Learned estimates of DFT results for materials that may not exist (not first-principles results)

Compound; Functional; Remark; Electron barrier [eV]
NbRu(111) [P4/mmm]/Si3Ge(110) [P-4m2] [diamond structure (100)] interface; ML-r2SCAN+rVV10 with HSE06 band edges; this method failed a lab check; 0.4